the cadmium rhenium technetium oxide Cd₂Re₃TcO₁₆ (P2₁/m, no. 11) was studied in ML-r2SCAN (remark: without LO-TO splitting), where its top optical phonon equals 1050 cm-1.
W7VO16 (P1) was studied in ML-r2SCAN+U (remark: without LO-TO splitting), where its top optical phonon equals 806 cm-1.
Na₂TiTaSi₂O₈(PO₄) (Cc, no. 9) was studied in ML-PBE0 (remark: without LO-TO splitting), where its top optical phonon equals 1210 cm-1.
Within ML-r2SCAN, Ba₃CaAg₄Bi₄S₁₂ (Cc, no. 9) (remark: without LO-TO splitting) is found to have a top optical phonon of 304 cm-1.
Within ML-r2SCAN+U, the rhenium chromium oxide ReCrO₃ (P1, no. 1) (remark: without LO-TO splitting) is found to have a top optical phonon of 721 cm-1.
Within ML-r2SCAN, intermetallic MgPdIn₂ (Cmcm, no. 63) (remark: without LO-TO splitting) is found to have a top optical phonon of 219 cm-1.
Al₂O(PO₄) (C2/c, no. 15) was studied in ML-r2SCAN+U (remark: without LO-TO splitting), where its top optical phonon equals 1139 cm-1.
AuGaSiO₅ (Pmma, no. 51) was studied in ML-PBE0 (remark: without LO-TO splitting), where its top optical phonon equals 1048 cm-1.
Within ML-r2SCAN, Nb₂Ni₇TeRh (Pmma, no. 51) (remark: without LO-TO splitting) is found to have a top optical phonon of 297 cm-1.
Within ML-r2SCAN, Sr₄Sm₄Ga₃AlO₁₆ (P2₁, no. 4) (remark: without LO-TO splitting) is found to have a top optical phonon of 771 cm-1.
Pd₃GeO₈ (R3̄m, no. 166) was studied in ML-r2SCAN (remark: without LO-TO splitting), where its top optical phonon equals 620 cm-1.
Ba2CaBi2 (P-3m1) was studied in ML-r2SCAN+rVV10 (remark: without LO-TO splitting), where its top optical phonon equals 139 cm-1.
C₁₁H₁₆ClNO₃ (P1̄, no. 2) was studied in ML-r2SCAN+rVV10 (remark: without LO-TO splitting), where its top optical phonon equals 3303 cm-1.
Within ML-HSEsol, AuAsS₂ (Ibam, no. 72) (remark: without LO-TO splitting) is found to have a top optical phonon of 430 cm-1.
Within ML-r2SCAN+rVV10, Tl2HfBr6 (P21/c) (remark: without LO-TO splitting) is found to have a top optical phonon of 211 cm-1.
Within ML-r2SCAN+rVV10, Ba2CuSb (Fm-3m) (remark: without LO-TO splitting) is found to have a top optical phonon of 117 cm-1.
CuMgAsO₄ (Cmcm, no. 63) was studied in ML-r2SCAN (remark: without LO-TO splitting), where its top optical phonon equals 839 cm-1.
the yttrium thallium tungsten oxide Y₂Tl₂WO₈ (I4mm, no. 107) was studied in ML-r2SCAN (remark: without LO-TO splitting), where its top optical phonon equals 859 cm-1.
Within ML-r2SCAN, the barium zirconium titanium oxide Ba₄Zr₃TiO₁₂ (I4mm, no. 107) (remark: without LO-TO splitting) is found to have a top optical phonon of 778 cm-1.
Within ML-r2SCAN, BaCaAsF (P4/nmm) (remark: without LO-TO splitting) is found to have a top optical phonon of 292 cm-1.
BaTb₂Gd₂GeO₈ (F4̄3m, no. 216) was studied in ML-r2SCAN (remark: without LO-TO splitting), where its top optical phonon equals 669 cm-1.
Within ML-r2SCAN+rVV10, C₁₈H₂₂N₄O₄ (P1̄, no. 2) (remark: without LO-TO splitting) is found to have a top optical phonon of 3263 cm-1.
Within ML-PBE0, the sodium praseodymium titanium oxide NaPrTi₂O₆ (P2₁/m, no. 11) (remark: without LO-TO splitting) is found to have a top optical phonon of 851 cm-1.
Li2MgSiS4 (Pc) was studied in ML-r2SCAN (remark: without LO-TO splitting), where its top optical phonon equals 515 cm-1.
Within ML-r2SCAN+rVV10, the barium nickel lead sulfide BaNiPbS₃ (Imm2, no. 44) (remark: without LO-TO splitting) is found to have a top optical phonon of 321 cm-1.
BaSrGaTaO₆ (F4̄3m, no. 216) was studied in ML-PBE0 (remark: without LO-TO splitting), where its top optical phonon equals 857 cm-1.
the barium bismuth oxide Ba₁₀Bi₄O₃ (I4/mmm, no. 139) was studied in ML-r2SCAN+rVV10 (remark: without LO-TO splitting), where its top optical phonon equals 258 cm-1.
Within ML-r2SCAN, the silver tin selenide Ag₂SnSe₃ (Cmc2₁, no. 36) (remark: without LO-TO splitting) is found to have a top optical phonon of 240 cm-1.
Within ML-r2SCAN+rVV10, Y₂SbO₅ (P2₁/m, no. 11) (remark: without LO-TO splitting) is found to have a top optical phonon of 728 cm-1.
the silver copper gallium fluoride Ag₂CuGaF₆ (C2/m, no. 12) was studied in ML-r2SCAN (remark: without LO-TO splitting), where its top optical phonon equals 538 cm-1.
Within ML-r2SCAN, the lithium strontium gallium oxide LiSrGaO₃ (Cc, no. 9) (remark: without LO-TO splitting) is found to have a top optical phonon of 731 cm-1.
Within ML-r2SCAN, Cu₄P₃Te₄ (P1̄, no. 2) (remark: without LO-TO splitting) is found to have a top optical phonon of 471 cm-1.